Approximate values from a learned model for possibly hypothetical materials (not simulated directly)

| formula | space group | case | functional | diffusion energy barrier [eV] |
|---|---|---|---|---|
| Sr<sub>5</sub>Si<sub>8</sub>O<sub>21</sub> | C2/c, monoclinic | strontium vacancy migration, ion charge: 2, path: the easiest | ML-HSE06 on a learned potential's paths | 1.58 |
| ZrTi4In3C2 | P-6m2 | In migration by the interstitial mechanism, path: the easiest | ML-r2SCAN on a learned potential's paths | 0.23 |
| HfTaONSe<sub>2</sub> | P2<sub>1</sub>, monoclinic | hafnium vacancy migration, ion charge: 2, path: the easiest | ML-r2SCAN+rVV10 on a learned potential's paths | 2.61 |
| Pb4ZrMn3O12 | I4mm | O migration by the vacancy mechanism, charge: -2, path: the easiest | ML-r2SCAN on a learned potential's paths | 0.64 |
| CuRhSnSe<sub>4</sub> | Imma, orthorhombic | Se<sub>i</sub> migration, path: the easiest | ML-r2SCAN+rVV10 on a learned potential's paths | 0.38 |
| DyTaS<sub>4</sub> | P2/c, monoclinic | sulfur vacancy migration, ion charge: -2, path: the easiest | ML-r2SCAN on a learned potential's paths | 1.09 |
| Bi<sub>2</sub>TeS<sub>2</sub> | P4/nmm, tetragonal | tellurium vacancy migration, ion charge: -2, path: the easiest | ML-r2SCAN+rVV10 on a learned potential's paths | 0.98 |
| NaLiZn2As2 | Cm | Zn migration by the interstitial mechanism, charge: 3, path: the easiest | ML-r2SCAN+rVV10 on a learned potential's paths | 0.37 |
| PdAcO<sub>2</sub> | R-3m, rhombohedral | O<sub>i</sub> migration, path: the easiest | ML-r2SCAN+U on a learned potential's paths | 1.05 |
| Al<sub>2</sub>SbP | P-4m2, tetragonal | Al<sub>i</sub> migration, ion charge: 3, path: the easiest | ML-HSE06 on a learned potential's paths | 0.71 |
| PdGa<sub>2</sub>S<sub>4</sub> | P4/nnc, tetragonal | sulfur vacancy migration, ion charge: -2, path: the easiest | ML-r2SCAN on a learned potential's paths | 1.12 |
| Mg<sub>2</sub>CoN<sub>2</sub> | Cmme, orthorhombic | Co<sub>i</sub> migration, ion charge: 2, path: the easiest | ML-HSE06 on a learned potential's paths | 0.85 |
| Sr<sub>3</sub>Mg<sub>3</sub>Ti<sub>7</sub>Cd<sub>3</sub>O<sub>23</sub> | I4/mmm, tetragonal | oxygen vacancy migration, ion charge: -2, path: the easiest | ML-r2SCAN on a learned potential's paths | 0.68 |
| HgZn<sub>7</sub>Te<sub>8</sub> | F-43m, cubic | Zn<sub>i</sub> migration, ion charge: 2, path: the easiest | ML-HSE06 on a learned potential's paths | 0.63 |
| CsEuP4O12 | P21/c | Eu migration by the vacancy mechanism, charge: 2, path: the easiest | ML-r2SCAN on a learned potential's paths | 2.40 |
| SrMgO<sub>2</sub> | P3<sub>1</sub>21, trigonal | strontium vacancy migration, ion charge: 3, path: the easiest | ML-HSE06 on a learned potential's paths | 1.58 |